Surrogate-model predictions for real and hypothetical materials (not simulated directly)

With ML-r²SCAN+rVV10 shifted to the HSE06 gap, we obtain for S10H10CdCl2B2 [P21/c] a birefringence Δn at long wavelengths of 0.110.